Estimates, from a fitted model

For each compound: ML-estimated Debye temperature Θ_D [K]; ML-estimated rigidity [gigapascals]; ML-estimated bulk modulus K [GPa]
SmInPd is 208 29.3 86
CrIn3Cu2 is 237 36.5 82
La5Al12Ge12Ir3Rh2 is 326 57 106
MgBiPd2 is 167 23.8 98
AlCrPdRhAu is 273 64 175
SbZrPt2 is 186 39.8 171
As0.2P0.8 is 290 23.4 29.9
CdP (space group R-3m, No. 166) is 256 30.0 66
Ce3Cd4Sb4 is 202 28.9 56
Pr0.7Ca0.3 is 161 12.7 23.9
Fe6Cr6C is 525 102 210
PbIn0.29Sb1.71Te4 (space group R-3m, No. 166) is 160 18.5 37.1
Mg2.99Ag0.01Sb2 is 228 15.5 38.3
Mn0.03Si3Ru1.97 is 564 119 212
ScAuB is 363 78 158
Gd0.98Sb0.729Ga0.081Te1.21 is 217 31.3 60
ZnCu2Sb2 is 253 29.1 72
Ag4CdP2 is 191 22.9 75
CrAs0.53Sb0.47 is 348 60 94
SiSnAs2 (space group I-42d) is 248 29.9 54
CeNiTl5 is 153 22.9 58
Li2Zr2Sb2O is 262 39.4 78
GaSi2 is 420 44.2 78
PdSePt is 210 37.6 157
BaFe2Si9 is 525 77 110
Mo4Sr2O is 282 49.6 112
AsRu2 is 330 76 219
ZrCoSn2 is 327 62 116
ZrNbTiN3 is 665 165 276
B2CPt2Tm (space group I4/mmm, No. 139) is 325 86 218
Al8Cu4Tc is 446 65 123
LaAl2Ge is 380 44.8 77